Neither calculated nor measured, every value below is a machine-learned model's estimate of what the named method would find. Some random noise has been added.

The ML-predicted r2SCAN prediction for the relaxed film-substrate work of separation of the In (101)/ScB2 (10-11) (aluminium diboride structure) interface after the addition of 2/3 ML of C (remark: not checked against measurements) is 1.1 J m-2.
If ML-predicted HSE06 is used for Cr on Si's site next to interstitial O in diamond cubic Si (Fd-3m), the resulting association energy (neutral pair from neutral constituents, > 0 is attractive) is 0.7 eV.
Going by ML-predicted r2SCAN, the interface segregation energy for YSn3 (relaxed from COD 4343790) on SiGe (001) with an interstitial Cl atom at the interface (remark: an idealized interface) should be -4.4 eV.
This section concerns the Cd/Si (001) interface with substitutional Zn (remark: an idealized interface), whose interface segregation energy (referenced to the dopant inside the semiconductor, negative if the best interface site attracts it) in ML-predicted r2SCAN is about -1.9 eV.
For the segregation energy per dopant atom for Ga at a site normally held by Si at the Mo3Ga/Si (111) interface (remark: an idealized interface), the ML-predicted r2SCAN value is -0.87 eV.
Property: complex binding energy (neutral defects, energy cost of separating the pair); system: a F–F defect pair (F_Se–F_i) in 2H-WSe2; ML-predicted HSE06 value: 2.5 eV.
ML-predicted r2SCAN+rVV10 puts the impurity-modified work of separation for the Ag (111)/LaAlO3 (10-14) (rhombohedral perovskite structure) interface after the addition of a sheet density of 4.9e14 Cr atoms per cm² (remark: this method failed a lab check: a work of adhesion's change between two substrates) at 1.13 J m-2.
As for indium on the germanium site adjacent to cadmium on the silicon site in zinc-blende Si0.5Ge0.5 (atomically ordered alloy), the binding energy E_b (neutral pair from neutral constituents, energy cost of separating the pair) with ML-predicted HSE06 comes out at 0.35 eV.
We report the ML-predicted r2SCAN energy of segregation (dopant at the optimal interface site minus dopant in the semiconductor) for a substitutional Zn atom at the buried interface of EuSi2-covered Ge (110) (remark: an idealized interface) as -0.9 eV.
For a system consisting of a tellurium–zinc defect pair (Te_Se–Znᵢ) in zinc-blende ZnSe (#216), the ML-predicted HSE06 pair binding energy (positive means attraction) for neutral pair from neutral constituents is 0.40 eV.
We report the ML-predicted HSE06 binding energy (positive if they attract) (between neutral defects) for the Zn–Hf complex (Zn_i–Hf_i) in HfSiO4 (hafnium silicate) (I4_1/amd, #141) as 0.05 eV.
